Estimated by a model fitted to DFT

| Formula | Symmetry | System | Theory | Remark | Result |
|---|---|---|---|---|---|
| rhombohedral LaAlO3 | R-3c | Li on La's site next to Se on O's site | surrogate HSE06 | shallow levels aren't counted | (2+/0) defect level below the bottom of the conduction band 4.06 eV |
| hafnium(IV) oxide | Pca2$_{1}$ | complex formed by a substitutional Ca impurity at the Hf site and a substitutional Y impurity at the Hf site (Ca$_{Hf}$–Y$_{Hf}$) | ML-predicted HSE06 | shallow levels aren't counted | acceptor ionization energy (0/1−) 0.89 eV |
| magnesium monoxide | - | complex formed by a substitutional P impurity at the O site and a C interstitial defect (P$_{O}$–C$_{i}$) | ML-predicted HSE06 | - | association energy (neutral defects, energy released on pairing) 2.67 eV |
| red copper oxide | Pn-3m | Cr interstitial migration, cuprite, 1+ charge state | surrogate HSE06 | - | migration barrier 0.59 eV |
| zincblende boron monoarsenide | - | complex formed by a substitutional P impurity at the B site and a Co interstitial defect (P$_{B}$–Co$_{i}$) | ML-HSE06 | - | association energy (neutral defects, energy released on pairing) 0.59 eV |
| c-boron nitride | - | complex formed by a substitutional C impurity at the B site and a Fe interstitial defect (C$_{B}$–Fe$_{i}$) | ML-predicted HSE06 | - | association energy (C$_{B}^{0}$ + Fe$_{i}^{0}$ -> (C$_{B}$–Fe$_{i}$)$^{0}$, energy released on pairing) 2.14 eV |
| calcium difluoride | Fm-3m | Si interstitial migration, fluorite-type, 2+ charge state | estimated r2SCAN | - | migration barrier 1.55 eV |
| elemental silicon | - | complex formed by a substitutional Te atom and a Fe interstitial defect (Te$_{Si}$–Fe$_{i}$) | ML-HSE06 | - | association energy (Te$_{Si}^{1+}$ + Fe$_{i}^{0}$ -> (Te$_{Si}$–Fe$_{i}$)$^{1+}$, energy released on pairing) 0.31 eV |
| α-quartz SiO2 | P3221 | Zn on Si's site next to Zn on Si's site | surrogate HSE06 | shallow levels aren't counted | (1−/2−) defect level below the bottom of the conduction band 4.75 eV |
| 4H-carborundum | P6$_{3}$mc | complex formed by a substitutional Zn impurity at the C site and a Si monovacancy (Zn$_{C}$–V$_{Si}$) | surrogate HSE06 | shallow levels aren't counted | (2+/1+) defect level above the top of the valence band 0.1 eV |
| theta-aluminum(III) oxide | - | complex formed by a substitutional F impurity at the O site and a Li interstitial defect (F$_{O}$–Li$_{i}$) | ML-HSE06 | shallow levels aren't counted | (2+/0) defect level above the top of the valence band 5.08 eV |
| monoclinic gallium sesquioxide | - | complex formed by a substitutional Ge impurity at the Ga site and a substitutional Y impurity at the Ga site (Ge$_{Ga}$–Y$_{Ga}$) | ML-estimated HSE06 | - | association energy (neutral defects, energy released on pairing) 0.05 eV |
| C | Fd-3m | Lu migration by the vacancy mechanism, diamond-cubic, on C's site, paired with a vacancy of C, charge +3 | ML-estimated r2SCAN | - | migration barrier 8.8 eV |
| molybdenite (moly disulfide) | P6$_{3}$/mmc | complex formed by a substitutional B impurity at the Mo site and a substitutional O impurity at the S site (B$_{Mo}$–O$_{S}$) | estimated HSE06 | shallow levels aren't counted | acceptor ionization energy (0/1−) 0.25 eV |
| bixbyite diindium trioxide | - | complex formed by a substitutional Mo impurity at the In site and an O monovacancy (Mo$_{In}$–V$_{O}$) | ML-HSE06 | - | association energy (Mo$_{In}^{2+}$ + V$_{O}^{2+}$ -> (Mo$_{In}$–V$_{O}$)$^{4+}$, energy released on pairing) -1.27 eV |
| yttrium aluminium garnet | Ia-3d | Bi interstitial migration, garnet, 3+ charge state | ML-predicted r2SCAN | - | migration barrier 1.43 eV |
| gallium mononitride | - | complex formed by a substitutional C impurity at the N site and a substitutional Zr impurity at the Ga site (C$_{N}$–Zr$_{Ga}$) | estimated HSE06 | shallow levels aren't counted | (1+/0) defect level above the top of the valence band 0.34 eV |
| zinc monoxide | - | complex formed by a substitutional Y impurity at the Zn site and a K interstitial defect (Y$_{Zn}$–K$_{i}$) | ML-estimated HSE06 | - | association energy (E$_{F}$ = E$_{v}$ + E$_{g}$/2, energy released on pairing) -0.45 eV |
| C-type scandium sesquioxide | - | complex formed by a substitutional Al impurity at the Sc site and a substitutional C impurity at the O site (Al$_{Sc}$–C$_{O}$) | surrogate HSE06 | - | association energy (Al$_{Sc}^{0}$ + C$_{O}^{2+}$ -> (Al$_{Sc}$–C$_{O}$)$^{2+}$, energy released on pairing) 1.6 eV |
| zincblende Si$_{0.5}$Ge$_{0.5}$ | - | complex formed by a substitutional B impurity at the Si site and a substitutional Br impurity at the Ge site (B$_{Si}$–Br$_{Ge}$), alloy in an ordered configuration | surrogate HSE06 | - | association energy (E$_{F}$ = E$_{v}$ + E$_{g}$/2, energy released on pairing) 0.9 eV |
| C-type yttrium sesquioxide | - | complex formed by a substitutional Ga impurity at the Y site and an O monovacancy (Ga$_{Y}$–V$_{O}$) | estimated HSE06 | shallow levels aren't counted | (1−/2−) defect level below the bottom of the conduction band 0.56 eV |
| zirconium(IV) oxide | P4$_{2}$/nmc | As interstitial migration, tetragonal, 3+ charge state | ML-estimated r2SCAN | - | migration barrier 1.97 eV |
| gallium(III) antimonide | - | complex formed by a substitutional Ba impurity at the Ga site and a vanadium interstitial defect | estimated HSE06 | - | association energy (Ba$_{Ga}^{1-}$ + vanadium$_{i}^{1+}$ -> (Ba$_{Ga}$–vanadium$_{i}$)$^{0}$, energy released on pairing) 0.47 eV |
| HfSiO4 | I41/amd | In on Si's site next to O on Si's site | estimated HSE06 | shallow levels aren't counted | (3−/4−) defect level above the top of the valence band 5.96 eV |
| rutile tin(IV) oxide | P4$_{2}$/mnm | complex formed by a substitutional Ni impurity at the Sn site and a substitutional Sr impurity at the Sn site (Ni$_{Sn}$–Sr$_{Sn}$) | ML-HSE06 | - | association energy (Ni$_{Sn}^{0}$ + Sr$_{Sn}^{2-}$ -> (Ni$_{Sn}$–Sr$_{Sn}$)$^{2-}$, energy released on pairing) 0.67 eV |
| romarchite (tin(II) oxide) | - | complex formed by a substitutional N impurity at the O site and a substitutional Si impurity at the Sn site (N$_{O}$–Si$_{Sn}$) | surrogate HSE06 | - | association energy (N$_{O}^{1-}$ + Si$_{Sn}^{0}$ + 2 h⁺ -> (N$_{O}$–Si$_{Sn}$)$^{1+}$, energy released on pairing) 0.49 eV |
| yttrium(III) fluoride | Pnma | diffusion of F-site N via F vacancies, orthorhombic, 1- charge state | ML-estimated r2SCAN | - | migration barrier 0.87 eV |
| lanthanum sesquioxide | P-3m1 | diffusion of La-site Ag via La vacancies, hexagonal, 5- charge state | ML-predicted r2SCAN | - | migration barrier 1.45 eV |
| 2H-tungsten(IV) sulfide | - | complex formed by a substitutional Mg impurity at the W site and a substitutional Sc impurity at the W site (Mg$_{W}$–Sc$_{W}$) | surrogate HSE06 | - | association energy (Mg$_{W}^{0}$ + Sc$_{W}^{1-}$ + h⁺ -> (Mg$_{W}$–Sc$_{W}$)$^{0}$, energy released on pairing) 0.86 eV |
| 2H-tungsten(IV) selenide | - | complex formed by a substitutional C impurity at the W site and a substitutional Ta impurity at the W site (C$_{W}$–Ta$_{W}$) | estimated HSE06 | - | association energy (neutral defects, energy released on pairing) 0.37 eV |
| InGaZnO4 | P2/m | Li on Zn's site next to Zr on In's site, an ordered alloy | surrogate HSE06 | shallow levels aren't counted | (1+/0) defect level above the top of the valence band 0.27 eV |
| aluminium nitride | - | complex formed by a substitutional Ag impurity at the Al site and a Na interstitial defect (Ag$_{Al}$–Na$_{i}$) | ML-predicted HSE06 | - | association energy (Ag$_{Al}^{1-}$ + Na$_{i}^{1+}$ -> (Ag$_{Al}$–Na$_{i}$)$^{0}$, energy released on pairing) 1.03 eV |